Surrogate-model predictions

Formula & Functional & Remark & Separation work [J m-2] \\
\hline
B1 NaH(100) covered by body-centered cubic Na(110) & surrogate r2SCAN+rVV10 & this method failed a lab check: work of separation & 0.24 \\